Surrogate-model predictions for real and hypothetical materials:

At the ML-r²SCAN level, AlGa₂ScO₆ in P2/m shows an electronic contribution to the dielectric constant from r2SCAN of 3.6.